Estimates, from a fitted model

# ML-estimated elastic constant C44 [GPa]; ML-estimated hardness [HV]
Ti0.99Pd0.01Pt3: 139 410
Ag0.9Au0.1: 48.5 173
Fe1.91Al0.09Mn0.03S3O12 (R-3, no. 148): 38.7 579
Be1.3Sr0.7SiS4: 30.6 422
CdGe: 18.5 160
K2AgBiCl6: 7.8 68
Ca0.96Pd0.04: 12.2 44.1
Al0.8Co6.32W0.8272Mo0.0528: 157 498